Surrogate-model predictions

C2/m MgV2O6(001) on I4/mmm Cs2HgO2(101) was studied in surrogate r2SCAN+rVV10, where its work of separation equals 0.22 J/m2. SnTe(100) [Fm-3m] covered by V₃B₄(001) [Immm] was studied in surrogate r2SCAN+rVV10 (remark: this method failed a lab check: work of separation), where its work of separation equals 2.45 J/m2. I-42d AgAlTe2(110) on I-42d CuInTe2(110) was studied in surrogate r2SCAN+rVV10, where its work of separation equals 0.88 J/m2. Within surrogate r2SCAN+rVV10, Zr₂Ni(110) [I4/mcm] covered by Nb₃B₂(111) [P4/mbm] is found to have a work of separation of 4.54 J/m2. Pm-3m RuAl(100) on P-4m2 InGaSb2(001) [zincblende (100)] was studied in surrogate r2SCAN+rVV10 (remark: this method failed a lab check: work of separation), where its work of separation equals 3.75 J/m2. Within surrogate r2SCAN+rVV10, Y(0001)/LiGaO₂(100) (β-NaFeO2 structure) (remark: this method failed a lab check: a work of adhesion's change between two substrates) is found to have a work of separation of 2.7 J/m2. Within surrogate r2SCAN+rVV10, SrTl(111) [Pm-3m] covered by YSe(100) [Fm-3m] is found to have a work of separation of 0.87 J/m2. P21/m Ir4Si5(100) on Pm-3n W(111) was studied in surrogate r2SCAN+rVV10, where its work of separation equals 4.92 J/m2. Sr₂PdO₃(001) [Immm] covered by Ru(10-10) [P6₃/mmc] was studied in surrogate r2SCAN+rVV10 (remark: this method failed a lab check: work of separation), where its work of separation equals 1.32 J/m2. Ca₃WO₆(010) [P2₁/c] covered by Al(110) [Fm-3m] was studied in surrogate r2SCAN+rVV10 (remark: this method failed a lab check: work of separation), where its work of separation equals 1.66 J/m2. Within surrogate r2SCAN+rVV10, TiRe(110) [Pm-3m] covered by NdMg₂(100) [Fd-3m] is found to have a work of separation of 2.91 J/m2. Ti₅Si₄(101) [P4₁2₁2] covered by Ir(110) [Fm-3m] was studied in surrogate r2SCAN+rVV10, where its work of separation equals 5.76 J/m2. PrOI(001) [P4/nmm] covered by MgO(100) [Fm-3m] was studied in surrogate r2SCAN+rVV10, where its work of separation equals 0.24 J/m2. Within surrogate r2SCAN+rVV10, InSb(111)A [F-43m] covered by TaRu(101) [P4/mmm] (remark: this method failed a lab check: work of separation) is found to have a work of separation of 2.25 J/m2. PbS(100) [Fm-3m] covered by BaAg₅(10-10) [P6/mmm] was studied in surrogate r2SCAN+rVV10 (remark: this method failed a lab check: work of separation), where its work of separation equals 1.18 J/m2. CsGeI₃(11-20) [R3m] covered by TiRe(100) [Pm-3m] was studied in surrogate r2SCAN+rVV10 (remark: this method failed a lab check: work of separation), where its work of separation equals 1.85 J/m2. Within surrogate r2SCAN+rVV10, MgTiO₃(01-12) [R-3] covered by YB₂(11-20) [P6/mmm] (remark: this method failed a lab check: work of separation) is found to have a work of separation of 1.62 J/m2. Within surrogate r2SCAN+rVV10, Fm-3m Co2MnSi(110) on P63/mmc PtSb(10-11) is found to have a work of separation of 2.74 J/m2. PtAl(111) [P2₁3] covered by SmRh(100) [Pm-3m] was studied in surrogate r2SCAN+rVV10, where its work of separation equals 4.01 J/m2. Sr(111)/Ti-terminated Ti₂AlC(0001) (211 MAX structure) was studied in surrogate r2SCAN+rVV10 (remark: this method has passed no lab check, and failed one on pairs that react), where its work of separation equals 1.91 J/m2. RuAl(110) on Bi2O3(−101) (bismite structure) was studied in surrogate r2SCAN+rVV10 (remark: this method failed a lab check: a work of adhesion's change between two substrates), where its work of separation equals 1.51 J/m2. Within surrogate r2SCAN+rVV10, ZrS₂(0001) [P-3m1] covered by MoP(10-10) [P-6m2] (remark: this method failed a lab check: work of separation) is found to have a work of separation of 0.44 J/m2. Fm-3m BaTe(100) on P-3m1 La2O2Se(0001) was studied in surrogate r2SCAN+rVV10, where its work of separation equals 0.51 J/m2. TiRe(111) [Pm-3m] covered by BaPd(010) [Cmcm] was studied in surrogate r2SCAN+rVV10, where its work of separation equals 1.95 J/m2.